Surrogate-model predictions

crystal	theory	remark	W_sep [J m-2]
Fm-3m Ac(110) on R-3m CuAlO2(01-12)	ML-predicted r²SCAN+rVV10	this method failed a lab check: work of separation	1.02
cubic NaCl(100)/tetragonal AuI(001)	ML-predicted r²SCAN+rVV10	-	0.17